Predictions of a model fitted to DFT.

formula	theory	remark	electron barrier height [eV]
ML WSSe (S side down) contacted by ZrSiS	ML-r2SCAN+rVV10 with HSE06 band edges	this method failed a lab check	0.9
monolayer WSSe (S side down) on Zn(0001)	ML-r2SCAN+rVV10 with HSE06 band edges	this method failed a lab check	0.4
ML GeSe contacted by NiAl(110)	ML-r2SCAN+rVV10 with HSE06 band edges	this method failed a lab check	1.0
ML SnS contacted by Ni(111)	ML-r2SCAN+rVV10 with HSE06 band edges	this method failed a lab check	0.8
ML GaS contacted by Ru(10$\bar{1}$0)	ML-r2SCAN+rVV10 with HSE06 band edges	this method failed a lab check	0.9
ML GeS contacted by Ga(010)	ML-r2SCAN+rVV10 with HSE06 band edges	this method failed a lab check	1.0
ML Bi$_2$Se$_3$ contacted by Ag(110)	ML-r2SCAN+rVV10 with HSE06 band edges	this method failed a lab check	-0.9
ML SnO contacted by HfTe$_2$	ML-r2SCAN+rVV10 with HSE06 band edges	this method failed a lab check	2.6
monolayer GaS on Bi(0001)	ML-r2SCAN+rVV10 with HSE06 band edges	this method failed a lab check	0.5
ML SnSe contacted by Al(111)	ML-r2SCAN+rVV10 with HSE06 band edges	this method failed a lab check	0.6
ML SnS$_2$ contacted by Cu(111)	ML-r2SCAN+rVV10 with HSE06 band edges	this method failed a lab check	0.3
ML BiOI contacted by Sn(101)	ML-r2SCAN+rVV10 with HSE06 band edges	this method failed a lab check	-0.4
ML WSSe (Se side down) contacted by HfSiS	ML-r2SCAN+rVV10 with HSE06 band edges	this method failed a lab check	1.5
ML WS$_2$ contacted by NiSi$_2$(111)	ML-r2SCAN+rVV10 with HSE06 band edges	this method failed a lab check	0.7
ML MoSe$_2$ contacted by PtTe$_2$	ML-r2SCAN+rVV10 with HSE06 band edges	this method failed a lab check	0.6
ML HfS$_2$ contacted by Mg(0001)	ML-r2SCAN+rVV10 with HSE06 band edges	this method failed a lab check	0.3
ML MoS$_2$ contacted by PtTe$_2$	ML-r2SCAN+rVV10 with HSE06 band edges	this method failed a lab check	0.4
ML BiOCl contacted by VTe$_2$	ML-r2SCAN+rVV10 with HSE06 band edges	this method failed a lab check	0.2
ML MoSSe (S side down) contacted by Au(111)	ML-r2SCAN+rVV10 with HSE06 band edges	this method failed a lab check	0.4
monolayer ZrSe2 on CuZn(110)	ML-r2SCAN+rVV10 with HSE06 band edges	this method failed a lab check	0.2
ML SnS contacted by Zn(0001)	ML-r2SCAN+rVV10 with HSE06 band edges	this method failed a lab check	0.9
ML PtTe$_2$ contacted by TaC(100)	ML-r2SCAN+rVV10 with HSE06 band edges	this method failed a lab check	0.5
ML PbI$_2$ contacted by TaN(110)	ML-r2SCAN+rVV10 with HSE06 band edges	this method failed a lab check	1.0
monolayer HfS2 on Ag(111)	ML-r2SCAN+rVV10 with HSE06 band edges	this method failed a lab check	0.2